Au2Cu3NbSnV2 in Imma by ML-r²SCAN -> plasma frequency 2.3 eV
Eu2GeSi in Amm2 by ML-r²SCAN -> plasma frequency 2.1 eV
KReCl6 in R-3m by ML-r²SCAN+rVV10 -> plasma frequency 1.2 eV
Au5Ti2 in Cmcm by ML-r²SCAN -> plasma frequency 2.7 eV